ML estimates for known or invented materials (not simulated directly):

At the ML-r2SCAN+rVV10 level, BaCaMgBi2 in #36 (temperature: 300) shows a lattice contribution to the thermal conductivity at 300 K (directional average, single isotope per element, r2SCAN + BTE) of 1.72 W/(m·K).

At the ML-r²SCAN level, Y2Tm6AlN9 in #4 shows a lattice contribution to the thermal conductivity at 300 K (directional average, single isotope per element, r2SCAN + BTE) of 7.3 W/(m·K).